junction between GaN and In0.125Al0.6875Ga0.1875N grown on InN(0001) by ML-HSE06 + spin-orbit coupling (remark: this method failed a lab check) => ΔE_c (In0.125Al0.6875Ga0.1875N relative to GaN) 0.48 eV
Re3B on BeTe(110) by ML-r2SCAN => interface energy E_int 2.14 J m-2
Ti2Nb3C (C2), (100) facet by ML-r2SCAN => surface energy γ 2.28 J m-2
junction between AlSb0.375As0.625 and Hg0.5Zn0.25Mg0.25Se grown on GaSb(001) by ML-HSE06 + spin-orbit coupling (remark: this method failed a lab check) => ΔE_c (Hg0.5Zn0.25Mg0.25Se relative to AlAs0.625Sb0.375) -0.97 eV
SrAu2GeS4 (I222) by ML-HSE06 => ε_inf 6.00
VTc2Sb (Fm-3m), (210) facet by ML-r²SCAN+rVV10 => WF 4.33 eV
a-La0.71Te0.15Y0.14O1.575 by ML-r²SCAN+rVV10 (remark: a learned potential made the glass) => mass density ρ_m 5.97 g/cc
Li6BaBr6Cl2 (Fm-3m) by ML-r²SCAN+rVV10 => predicted bandgap energy 5.48 eV
a-AlZrOxNy (Al:Zr = 76:24, O:N = 80:20) by ML-r²SCAN+rVV10 (remark: a learned potential made the glass) => mass density ρ_m 3.83 g/cc
amorphous As43Te28Se29 by ML-r²SCAN+rVV10 (remark: a learned potential made the glass) => modulus of elasticity in tension 17.4 GPa
(C,Al)O_x-inserted amorphous SiO2/HfO2 (inserted cations: 75% C, 25% Al) by ML-r2SCAN (remark: a learned potential made the glass; this method failed a lab check; the HfO2 is largely crystalline) => threshold-voltage change (ΔV_TH) -0.359 V
amorphous Ta65Ca35 oxide by ML-r²SCAN+rVV10 (remark: a learned potential made the glass) => modulus of elasticity in tension 83 GPa
Y3AgGeSe7 (P6_3), silver-on-yttrium antisite by ML-HSE06 (remark: further charges may be stable) => acceptor ionization energy (0/−1) 0.27 eV
a-Si0.66Li0.2B0.14O1.63 by ML-r²SCAN+rVV10 (remark: a learned potential made the glass) => mass density ρ_m 2.22 g/cc
NiAl(110)–monolayer MoSe2 interface by ML-r²SCAN+rVV10 with HSE06 band edges (remark: this method failed a lab check) => n-type Schottky barrier 0.68 eV
a-Ge52Sb3Se22Te23 by ML-r²SCAN+D3 (remark: a learned potential made the glass) => energy of formation (E_form) 0.00 eV atom⁻¹
GaP0.75Sb0.25/In0.6875Ga0.3125As0.5P0.5 on InP(001) by ML-HSE06 + spin-orbit coupling (remark: this method failed a lab check) => ΔE_c (In0.6875Ga0.3125As0.5P0.5 relative to GaP0.75Sb0.25) -0.35 eV
CsCuZnZrTe4 (I-4), temperature: 300 by ML-r2SCAN => κ_L (avg., isotopically pure, 300 K, r2SCAN-BTE) 0.70 W m⁻¹ K⁻¹
CaVO3 (P-1), (001) facet, from the bulk band edges by ML-HSE06 => ionization potential (IP) 4.17 eV
interface between crystalline Ti3AlN4 and amorphous HfSiO4 by ML-r2SCAN (remark: a learned potential made the glass) => work of separation W_sep without relaxation 1.23 J m-2
Ba3Ti2B6O16 (P-1) by ML-r2SCAN => ε_inf 3.45
CuTc3 (P4_2/mmc), (110) facet by ML-r2SCAN => WF 4.54 eV
amorphous Ge21Se72S7 by ML-r²SCAN+rVV10 (remark: a learned potential made the glass) => formation energy relative to the pure elements -0.11 eV atom⁻¹
Dy10Si8O3 (P6/mmm), neutral oxygen-site vacancy, μ_O at the O-rich limit by ML-r2SCAN => E_form 6.36 eV
ScGaNiRh (P4/mmm) by ML-r2SCAN => predicted bandgap energy 0.00 eV
Ti/CdS(10-10) interface by ML-r2SCAN => interface energy E_int -1.65 J m-2
a-SiZrHfOxNy (Si:Zr:Hf = 45:38:17, O:N = 73:27) by ML-r²SCAN+rVV10 (remark: a learned potential made the glass) => modulus of elasticity in tension 126 GPa
Zr3Ta6C8 (P-31m), (10-10) facet by ML-LDA => WF 3.85 eV
LiBa2Al(CN2)4 (P2_12_12_1) by ML-r2SCAN => predicted bandgap energy 4.40 eV
Na2SnPdPb3F14 (Amm2) by ML-r2SCAN => hole effective mass m_h* 9.2 m₀
PrCuSe2 (P2_1/c), copper vacancy (V_Cu) diffusion, ion charge: 1, path: the easiest by ML-HSE06 on a learned potential's paths => migration energy barrier 0.84 eV
Ti(10-10)–monolayer HfS2 interface by ML-r²SCAN+rVV10 with HSE06 band edges (remark: this method failed a lab check) => n-type Schottky barrier 0.62 eV